Estimates from a network trained on simulations for materials that may not exist

1. Cs$_{2}$AgHgF$_{6}$ [#139], at T = 300 K: ML-r²SCAN isochoric heat capacity 2.06 MJ/(m³ K)
2. Na$_{9}$As$_{3}$Se$_{8}$S$_{4}$ [#12], at T = 300 K: ML-r²SCAN isochoric heat capacity 1.51 MJ/(m³ K)
3. MgScGaH$_{6}$ [#149], at T = 300 K: ML-r²SCAN isochoric heat capacity 2.11 MJ/(m³ K)
4. BaW2O6 [C2/m], at 300 K: ML-r2SCAN+U isochoric heat capacity 2.05 MJ/(m³ K)
5. K$_{2}$Sn$_{2}$S$_{5}$ [#15], at T = 300 K: ML-r2SCAN+rVV10 isochoric heat capacity 1.48 MJ/(m³ K)
6. Sc3Ta3AlSbTe12O4 [P21], at 300 K: ML-r²SCAN isochoric heat capacity 1.42 MJ/(m³ K)
7. Cs$_{2}$ZnSiSe$_{4}$ [#70], at T = 300 K: ML-r2SCAN+rVV10 isochoric heat capacity 1.18 MJ/(m³ K)
8. Cs$_{2}$Te [#62], at T = 300 K: ML-r2SCAN+rVV10 isochoric heat capacity 0.96 MJ/(m³ K)
9. Y$_{3}$InGe$_{4}$Te$_{7}$S$_{3}$ [#2], at T = 300 K: ML-r2SCAN+rVV10 isochoric heat capacity 1.38 MJ/(m³ K)
10. ordered Ge$_{0.875}$Si$_{0.125}$O$_{2}$ [#3], at T = 300 K: ML-r²SCAN isochoric heat capacity 2.08 MJ/(m³ K)
11. BaHg$_{2}$CuF$_{8}$ [#2], at T = 300 K: ML-r²SCAN isochoric heat capacity 2.42 MJ/(m³ K)
12. GdMn(SO$_{3}$)$_{2}$Cl [#2], at T = 300 K: ML-r2SCAN+U isochoric heat capacity 2.04 MJ/(m³ K)